formula & symmetry & method & remark & estimated band gap [eV] \\
\hline
orthorhombic CrO3 & No. 38 & ML-HSE06 hybrid DFT & - & 3.19 \\
orthorhombic InAlGeS & No. 63 & an ML model of an optimally tuned hybrid with spin-orbit coupling & - & 1.08 \\
trigonal Na3Li3Ag6N4 & No. 156 & ML-HSE06 hybrid DFT & - & 0.47 \\
hexagonal Ra3NdRu2O9 & No. 176 & ML-HSE06 hybrid DFT & 4f levels left out & 1.52 \\
monoclinic CsSeO2I & No. 11 & ML-HSE06 hybrid DFT & - & 2.56 \\
monoclinic ZrPdAu4 & No. 12 & ML-HSE06 hybrid DFT & - & 0.00 \\
TlSiP2Se6 & C2/c & ML-HSE06 hybrid DFT & - & 2.28 \\
cubic S2Pd & No. 225 & ML-GW (G₀W₀@r2SCAN) & - & 0.72 \\
trigonal KTi3N4 & No. 156 & ML-HSE06 hybrid DFT & - & 0.00 \\
Po2Te2AsPAu2 & C2/m & ML-HSE06 hybrid DFT & - & 0.00 \\
monoclinic Ce4N2Se3 & No. 15 & ML-HSE06 hybrid DFT & - & 1.56 \\
orthorhombic SrPr2NiO5 & No. 71 & ML-HSE06 hybrid DFT & 4f levels left out & 3.30 \\
WMoI4 & Cmc21 & ML-HSEsol & - & 2.39 \\
hexagonal Pb5(VO4)3Cl & No. 176 & ML-HSE06 hybrid DFT & - & 4.01 \\
monoclinic Li2Sr2ScAlN4 & No. 4 & ML-HSE06 hybrid DFT & - & 3.40 \\
orthorhombic BiSb3O4F4 & No. 38 & ML-HSE06 hybrid DFT & - & 3.80 \\
Au2O(SeO3)2 & Pba2 & ML-HSE06+D3 & - & 2.94 \\
tetragonal ordered Cs2Se0.5S0.5 & No. 123 & ML-HSE06 hybrid DFT & - & 2.67 \\
monoclinic Sc2GeSe5 & No. 14 & ML-DD-RSH-CAM with spin-orbit coupling & - & 2.07 \\
rhombohedral Ca2CuAgBiSb & No. 160 & ML-HSE06 hybrid DFT & - & 0.11 \\
triclinic AcMgNbMo2O11 & No. 2 & ML-G0W0 with spin-orbit coupling & - & 5.63 \\
cubic Tl3NbS4 & No. 217 & ML-G0W0 with spin-orbit coupling & - & 3.22 \\
cubic Tl12GeO4(SeO3)4 & No. 217 & ML-HSE06 hybrid DFT & - & 2.16 \\
trigonal Rb2UF6 & No. 164 & ML-HSE06 hybrid DFT & - & 3.55 \\
Al4Ga3N3O17 & P41212 & ML-GW (G₀W₀@r2SCAN) & - & 6.46 \\
tetragonal Sr2Ag4SnGe3 & No. 115 & ML-HSE06 hybrid DFT & - & 0.00 \\
Ba2NiP2 & Cm & ML-HSE06 hybrid DFT & - & 0.00 \\
monoclinic H22C27IN15 & No. 14 & ML-G0W0 with spin-orbit coupling & - & 4.80 \\
monoclinic Si2B2O7 & No. 12 & ML-HSE06 hybrid DFT & - & 7.52 \\
monoclinic InMn2O6 & No. 8 & ML-HSE06 hybrid DFT & - & 1.97 \\
ErWO4Br & P-1 & an ML model of an optimally tuned hybrid & 4f levels left out & 5.01 \\
Sr3BaO4 & Pm-3m & ML-HSE06 hybrid DFT & - & 4.07 \\